Surrogate-model predictions

Crystal  Theory  Remark  Work of separation per unit area [J m⁻²]
rhombohedral KNdTe2(10-14) on top of rhombohedral AlF3(01-12)  estimated r²SCAN+rVV10  -  0.67
Fd-3m MgCu2(111) on P3121 GeO2(10-11)  estimated r²SCAN+rVV10  this method failed a lab check: work of separation  2.61
body-centered tetragonal In(101) on top of tetragonal NbP(103)  estimated r²SCAN+rVV10  -  1.43
orthorhombic Ag2SO4(001) on top of rhombohedral Ba3As2O8(0001)  estimated r²SCAN+rVV10  -  0.6
P6/mmm YGa2(11-20) on P-3m1 MgCl2(0001)  estimated r²SCAN+rVV10  this method failed a lab check: work of separation  0.21
B2 TbMg(100) on top of tetragonal PdHg(111)  estimated r²SCAN+rVV10  -  3.24
TiO2(101) [I41/amd] on top of spinel MgSc2S4(110)  estimated r²SCAN+rVV10  -  0.8
cubic Rb2PtCl6(111) on top of trigonal BaMg2P2(0001)  estimated r²SCAN+rVV10  -  0.52